Surrogate-model predictions

According to estimated r2SCAN+rVV10, P42/mnm GeO2(110) on I-42d CdGeAs2(101) has a work of separation of 0.7 J/m².